{"formula": "AuCu3/O-terminated diamond(111) metal-semiconductor junction", "xc": "ML-r2SCAN with HSE06 band edges", "remark": "this method failed a lab check", "n-type SBH [eV]": 3.98}
{"formula": "VNi2/Ga2AsSb(110) metal-semiconductor junction", "xc": "ML-r2SCAN with HSE06 band edges", "remark": "this method failed a lab check", "n-type SBH [eV]": 0.05}
{"formula": "La2Ni3 on InGaAs2(001)", "xc": "ML-r2SCAN with HSE06 band edges", "remark": "this method failed a lab check", "n-type SBH [eV]": -0.38}
{"formula": "PdTe2/SiGe(100) metal-semiconductor junction", "xc": "ML-r2SCAN with HSE06 band edges", "remark": "this method failed a lab check", "n-type SBH [eV]": 0.65}
{"formula": "NbO/InP(110) metal-semiconductor junction", "xc": "ML-r2SCAN with HSE06 band edges", "remark": "this method failed a lab check", "n-type SBH [eV]": 0.35}
{"formula": "CrSi on H-terminated diamond(111)", "xc": "ML-r2SCAN with HSE06 band edges", "remark": "this method failed a lab check", "n-type SBH [eV]": 4.86}
{"formula": "ZrNi2Si2/β-Ga2O3(100) metal-semiconductor junction", "xc": "ML-r2SCAN with HSE06 band edges", "remark": "this method failed a lab check", "n-type SBH [eV]": 0.15}
{"formula": "IrSn/AlN(10-10) metal-semiconductor junction", "xc": "ML-r2SCAN with HSE06 band edges", "remark": "this method failed a lab check", "n-type SBH [eV]": 3.12}
{"formula": "Ti2AlN/CdTe(110) metal-semiconductor junction", "xc": "ML-r2SCAN with HSE06 band edges", "remark": "this method failed a lab check", "n-type SBH [eV]": -0.01}
{"formula": "La2Sn5/6H-SiC(000-1) metal-semiconductor junction", "xc": "ML-r2SCAN with HSE06 band edges", "remark": "this method failed a lab check", "n-type SBH [eV]": 2.23}
{"formula": "Zr6FeAl2/Si(110) metal-semiconductor junction", "xc": "ML-r2SCAN with HSE06 band edges", "remark": "this method failed a lab check", "n-type SBH [eV]": 0.32}
{"formula": "CoP/In2AsP(001) metal-semiconductor junction", "xc": "ML-r2SCAN with HSE06 band edges", "remark": "this method failed a lab check", "n-type SBH [eV]": -0.01}
{"formula": "Ta5Si3/c-BN(001) metal-semiconductor junction", "xc": "ML-r2SCAN with HSE06 band edges", "remark": "this method failed a lab check", "n-type SBH [eV]": 3.10}
{"formula": "ScIr2 on 3C-SiC(001)", "xc": "ML-r2SCAN with HSE06 band edges", "remark": "this method failed a lab check", "n-type SBH [eV]": 0.58}
{"formula": "LaH2 on 6H-SiC(000-1)", "xc": "ML-r2SCAN with HSE06 band edges", "remark": "this method failed a lab check", "n-type SBH [eV]": 1.94}
{"formula": "MoRh3/H-terminated diamond(111) metal-semiconductor junction", "xc": "ML-r2SCAN with HSE06 band edges", "remark": "this method failed a lab check", "n-type SBH [eV]": 4.53}
{"formula": "CaBi2 on AlGaN2(0001)", "xc": "ML-r2SCAN with HSE06 band edges", "remark": "this method failed a lab check", "n-type SBH [eV]": 1.53}
{"formula": "Hf/F-terminated diamond(110) metal-semiconductor junction", "xc": "ML-r2SCAN with HSE06 band edges", "remark": "this method failed a lab check", "n-type SBH [eV]": 1.09}
{"formula": "RhO2 on CdSe(0001)", "xc": "ML-r2SCAN with HSE06 band edges", "remark": "this method failed a lab check", "n-type SBH [eV]": 0.47}
{"formula": "Mg3La/Si(111) metal-semiconductor junction, with B segregated at the interface", "xc": "ML-r2SCAN with HSE06 band edges", "remark": "this method failed a lab check", "n-type SBH [eV]": 0.43}
{"formula": "Ta2AlC/6H-SiC(0001) metal-semiconductor junction", "xc": "ML-r2SCAN with HSE06 band edges", "remark": "this method failed a lab check", "n-type SBH [eV]": 0.00}
{"formula": "TiC/BP(110) metal-semiconductor junction", "xc": "ML-r2SCAN with HSE06 band edges", "remark": "this method failed a lab check", "n-type SBH [eV]": 1.18}
{"formula": "V/ZnO(10-10) metal-semiconductor junction", "xc": "ML-r2SCAN with HSE06 band edges", "remark": "this method failed a lab check", "n-type SBH [eV]": -0.20}
{"formula": "VP4/Si(100) metal-semiconductor junction", "xc": "ML-r2SCAN with HSE06 band edges", "remark": "this method failed a lab check", "n-type SBH [eV]": 0.41}
{"formula": "Ru2Si/β-Ga2O3(010) metal-semiconductor junction", "xc": "ML-r2SCAN with HSE06 band edges", "remark": "this method failed a lab check", "n-type SBH [eV]": 0.57}
{"formula": "VSi2/H-terminated diamond(111) metal-semiconductor junction", "xc": "ML-r2SCAN with HSE06 band edges", "remark": "this method failed a lab check", "n-type SBH [eV]": 4.79}
{"formula": "VN/CdZnTe2(001) metal-semiconductor junction", "xc": "ML-r2SCAN with HSE06 band edges", "remark": "this method failed a lab check", "n-type SBH [eV]": 0.83}
{"formula": "Ti2In5/ZnTe(110) metal-semiconductor junction", "xc": "ML-r2SCAN with HSE06 band edges", "remark": "this method failed a lab check", "n-type SBH [eV]": 1.15}
{"formula": "TaRh3/GaN(0001) metal-semiconductor junction", "xc": "ML-r2SCAN with HSE06 band edges", "remark": "this method failed a lab check", "n-type SBH [eV]": 1.61}
{"formula": "Zr5Ge3 on Si(001)", "xc": "ML-r2SCAN with HSE06 band edges", "remark": "this method failed a lab check", "n-type SBH [eV]": 0.26}
{"formula": "Au5Sn/N-terminated diamond(100) metal-semiconductor junction", "xc": "ML-r2SCAN with HSE06 band edges", "remark": "this method failed a lab check", "n-type SBH [eV]": 3.30}
{"formula": "Cr3Ga/ZnS(110) metal-semiconductor junction", "xc": "ML-r2SCAN with HSE06 band edges", "remark": "this method failed a lab check", "n-type SBH [eV]": 1.34}